ML estimates for possibly hypothetical materials (not simulated directly)

We ran ML-DFT (r2SCAN) on Na2Cu2PaS4 in C2/m, no. 12 and found that its estimated least direct gap is 0.5 eV. We ran ML-hybrid DFT (HSE06) on Ba6SrCuSn8O24 in Amm2, no. 38 and found that its estimated least direct gap is 2.6 eV.